formula  symmetry  case  method  remark  result
AlBe3CuO5  R3m  -  ML-r²SCAN  -  electron effective mass 0.9 electron masses
VN(NH)  Pnma  -  ML-evGW0  -  estimated band gap 1.2 eV
CdxMg1−xS (x = 0.9375)/GaAs1−xSbx (x = 0.0625) heterojunction, strained to GaSb (001)  -  -  ML-HSE06 with spin–orbit coupling  this method failed a lab check  hole barrier from the first layer into the second -1.5 eV
amorphous SiO2/HfO2 stack with an oxide layer whose cations are 75% uranium and 25% lithium  -  -  ML-r²SCAN  a learned potential made the glass; this method failed a lab check; the HfO2 is largely crystalline  threshold shift -0.43 V
Ga2La3Si4  C2/m  -  ML-r²SCAN  -  formation energy -0.7 eV per atom
Tb2SrSe4  Pnma  -  ML-HSE  4f levels left out  estimated band gap 2.1 eV
ferroelectric orthorhombic HfO2(100)/SrZnO2(101) heterostructure  -  -  ML-r2SCAN+rVV10 with HSE06 band edges  -  valence offset (film less substrate) -1.2 eV
Ca3Zr14C7N30  P-3m1  (01-11) surface, from the bulk band edges  ML-HSE  -  ionization energy 5.3 eV